Throughout this document, values are a machine-learned model's estimates of what the named functional would produce, not calculations or measurements. Some random noise has been added.

At the ML-estimated r2SCAN level, the dopant segregation energy (best interface site relative to the semiconductor interior, negative if the interface is preferred) for Al at a site normally held by Si at the Si(100) face beneath a layer of Ni2In3 (relaxed from COD 1538148) (remark: an idealized interface) is -1.8 eV.
ML-estimated r2SCAN best-site segregation energy (interface minus semiconductor interior) for the Bi_Si substitutional defect at the Si(100) face beneath a layer of ScCu (relaxed from COD 1523972) (remark: an idealized interface): -0.6 eV.
For C substituting for Si at the interface of Ni5Ga3 on Si(100) (remark: an idealized interface), we find the ML-estimated r2SCAN segregation energy per atom (most stable interface position minus a position inside the semiconductor) to be 0.1 eV.
Method: ML-estimated r2SCAN; property: dopant segregation energy (positive if the dopant prefers the semiconductor interior to every interface site); structure: As on a host lattice site at the junction of CoSi and SiGe(100) (remark: an idealized interface); value: -1.0 eV.
The ML-estimated r2SCAN value of the interface segregation energy (lowest-energy interface site minus semiconductor bulk site) for an interstitial Pt atom placed at the Re (hcp)-on-SiGe(110) interface (remark: an idealized interface) is -2.45 eV.
Our ML-estimated r2SCAN estimate of the segregation energy (best interface site versus semiconductor bulk, negative values favour pile-up) for interstitial Li at an interface site in the ErSb/SiGe(110) stack (remark: an idealized interface) is about -0.47 eV.
